Estimated by a model fitted to DFT

Q: What does estimated HSE06 give for the Sc-on-Hf substitution next to substitutional Cu on the Zr site in Hf0.5Zr0.5O2 in hafnia's polar orthorhombic form, with Hf and Zr in alternate (001) planes?
A: The energy gain upon Cu_Zr(0) + Sc_Hf(0) → Cu_Zr–Sc_Hf(0) is 0.92 eV.